These calculated values have been blurred a little, so none is exact

polar orthorhombic HfO2, nearest-neighbor pair of a missing oxygen atom and nitrogen at an oxygen site by approximate HSE06 (remark: a level of N_O–v_O may be missing) -> binding energy of the pair in charge state 0 0.21 eV
silicon, Si vacancy paired with Li at an interstitial site at nearest-neighbour distance by approximate HSE06 (remark: the atom fills the vacancy) -> thermodynamic charge transition level (0/-1) from the valence band 1.06 eV
4H-SiC, complex of a N atom occupying a C site and a N_i interstitial by approximate HSE06 -> transition level above valence band (+2/+1) 0.66 eV
hexagonal La2O3 (P-3m1), substitutional carbon on the lanthanum sublattice by approximate HSE06 (remark: C_La(-3) can rearrange into a lower defect; C_La can rearrange into a lower defect; the host may rearrange around C_La(-3)) -> ε(+1/-3) above the valence band maximum 4.05 eV
α-quartz SiO2, Mg_Si-N_O pair by approximate HSE06 (remark: Mg_Si–N_O can rearrange into a lower defect; the host may rearrange around Mg_Si(0)) -> binding energy (positive if they attract) (Mg_Si(0) + N_O(+1) → Mg_Si–N_O(+1)) 3.99 eV
alpha-Al2O3 (R-3c), Ti_Al-Zr_Al pair by approximate HSE06 -> energy released by the reaction Ti_Al(0) + Zr_Al(+1) → Ti_Al–Zr_Al(+1) 0.05 eV